1. Ca12Zn4Ga9Ni3 (P-6m2), (10-10) surface: ML-r2SCAN+rVV10 work function φ 2.89 eV
2. NpPb2K3Te6(001) surface (C2/m, #12): ML-r2SCAN+rVV10 work function φ 3.67 eV
3. HfTh3O8 (P2_1/c, #14): ML-r2SCAN+rVV10 electron band mass 2.07 m_e
4. Al (111)/Sc2O3 (110) interface: ML-r2SCAN+rVV10 with HSE06 band edges Ec − EF at the interface 1.45 eV
5. monolayer SnS2 on Pd(111): ML-r2SCAN+rVV10 with HSE06 band edges (remark: this method failed a lab check) Ec − EF at the interface 0.38 eV
6. La2S3 (P-1), Al on La's site, in the growth that favours it most: ML-r2SCAN with HSE06 band edges (remark: further charges may be stable) defect formation energy E^f for a mid-gap Fermi level 1.52 eV
7. Ge3NiIr2In3 (P-62m, #189): ML-DFT (r2SCAN) incompressibility 135 GPa
8. Re (rhenium) (P6_3/mmc, #194), isolated Ir impurity: ML-DFT (r2SCAN) ΔH_sol (elemental solute reference) -0.68 eV